Predictions of a model fitted to DFT (not simulated directly)

- Zr2Nb3Fe7Ni (C2/m, #12): ML-r2SCAN meta-GGA second-order elastic constant C44 57 GPa